Estimates, from a fitted model

Columns: ML-estimated Debye temperature [kelvin]; ML-estimated incompressibility [GPa]; ML-estimated heat of formation [eV/atom]; ML-estimated nanoindentation hardness [gigapascals]; ML-estimated melting point [K]
As1 Nb2 Ta1 = 350 208 -0.50 9 2300
Mg2 Pb2 Se1 = 170 41.7 -0.50 1.3 910
Mn2.99Y0.01Sb0.6Bi1.4 = 180 43.3 -0.09 1.5 1100
Gd4Mn2P5 = 310 83 -1.38 5.0 1800
Co₀.₇₅Zn₂.₂₅Se₄ = 250 51 -0.58 2.6 1200
sodium bromite = 240 24.9 -0.76 1.3 580
Cr2 P2 Sr1 = 340 71 -0.75 4.9 1700
Mn₂.₆₆Al₀.₀₆B₂Rh₄.₉₄ = 360 214 -0.44 6.1 1700
chromium diarsenide = 430 121 -0.22 7.1 1300
B₀.₇₅Co₀.₂₅I₃ = 110 11.3 -0.20 1.2 470
Au1 La2 = 150 46.9 -0.56 1.6 1200
Dy1 Ga2 Li1 Pt13 Ru1 = 260 222 -0.48 4.0 1700
Ca1 K2 O12 P4 = 400 36.7 -2.69 3.4 1100
Ni3 O1 Sn1 = 280 149 -0.58 4.2 1300
LaIr₀.₉Pt₀.₁Ge₃ = 290 113 -0.74 3.9 1600
Ba1 Rh3 Sn6 = 250 93 -0.56 4.6 1400